orthorhombic CrV₂Ge in Ama2 by ML-r²SCAN -> magnetization 0.02 T
tetragonal GaSi₂Ge₃Pt₆ in I4/mmm by ML-r²SCAN -> C33 289 GPa
cubic perovskite AuCsBr₃ by ML-r²SCAN -> real dielectric function ε_1(633 nm) 0
triclinic TcMg₂HfF₁₂ in P1̄ by ML-r2SCAN shifted to the HSE06 gap -> estimated absorption edge offset above E_g 0.17 eV